{"formula": "NaSbBr4", "sg": "P2/c", "case": "(011) face", "xc": "ML-r2SCAN+rVV10", "VBM depth below vacuum [eV]": 6.63}
{"formula": "Hg3Ga2S6", "sg": "C2", "case": "(100) face", "xc": "ML-r2SCAN+rVV10", "VBM depth below vacuum [eV]": 6.23}
{"formula": "Bi2O2S", "sg": "R-3m", "case": "(0001) surface", "xc": "ML-r2SCAN+rVV10", "VBM depth below vacuum [eV]": 5.76}
{"formula": "KTl2PO4", "sg": "Pmn2_1", "case": "(010) face", "xc": "ML-r2SCAN meta-GGA", "VBM depth below vacuum [eV]": 4.95}
{"formula": "SrO3", "sg": "P-42_1m", "case": "(101) face", "xc": "ML-r2SCAN meta-GGA", "VBM depth below vacuum [eV]": 4.28}
{"formula": "CaAl2Se2Te2", "sg": "Cccm", "case": "(011) face", "xc": "ML-r2SCAN+rVV10", "VBM depth below vacuum [eV]": 6.12}
{"formula": "CaSc2Te4", "sg": "P2/m", "case": "(111) face", "xc": "ML-r2SCAN meta-GGA", "VBM depth below vacuum [eV]": 5.11}
{"formula": "ZrZn2P2S8", "sg": "Cc", "case": "(101) face", "xc": "ML-r2SCAN meta-GGA", "VBM depth below vacuum [eV]": 6.11}